# Estimates from a network trained on simulations for real and hypothetical materials

1. Ti2AlSb (P2221, no. 17): ML-r²SCAN density of states at the Fermi level with spin-orbit coupling 0.515 per eV per atom
2. Mg2Nb6Al10Au (Cmmm): ML-r²SCAN density of states at the Fermi level with spin-orbit coupling 0.380 per eV per atom
3. HfCoPtAl (F-43m): ML-r²SCAN density of states at the Fermi level with spin-orbit coupling 0.176 per eV per atom
4. LaMoNb6 (I4/mmm, no. 139): ML-r²SCAN density of states at the Fermi level with spin-orbit coupling 1.12 per eV per atom
5. Ru4Cu5 (C2/m): ML-r²SCAN density of states at the Fermi level with spin-orbit coupling 0.596 per eV per atom
6. NbAgSiS4 (R-3m, no. 166): ML-r2SCAN+rVV10 density of states at the Fermi level with spin-orbit coupling 0.319 per eV per atom
7. ScTeS4 (C2/m, no. 12): ML-r2SCAN+rVV10 density of states at the Fermi level with spin-orbit coupling 0.371 per eV per atom
8. PdAg2Au2 (C2/m): ML-r²SCAN density of states at the Fermi level with spin-orbit coupling 0.281 per eV per atom
9. PtTi4Te2 (I4/mcm, no. 140): ML-r²SCAN density of states at the Fermi level with spin-orbit coupling 0.591 per eV per atom
10. Pd8LaCa3 (R3m, no. 160): ML-r²SCAN density of states at the Fermi level with spin-orbit coupling 0.590 per eV per atom
11. Ag4In6Y3La12Sb2 (I4/mmm, no. 139): ML-r²SCAN density of states at the Fermi level with spin-orbit coupling 0.68 per eV per atom
12. Nb2Ta2Sc (C2/m, no. 12): ML-r²SCAN density of states at the Fermi level with spin-orbit coupling 1.30 per eV per atom
13. Sc4SiYSe2 (P2/m, no. 10): ML-r2SCAN+rVV10 density of states at the Fermi level with spin-orbit coupling 0.542 per eV per atom
14. ScCu2Bi2O4Se2 (I4/mmm, no. 139): ML-r2SCAN+rVV10 density of states at the Fermi level with spin-orbit coupling 0.192 per eV per atom
15. MgY21La10B14 (P-31m, no. 162): ML-r²SCAN density of states at the Fermi level with spin-orbit coupling 0.72 per eV per atom
16. Ta10Mg21N30 (Cm, no. 8): ML-r²SCAN density of states at the Fermi level with spin-orbit coupling 0.087 per eV per atom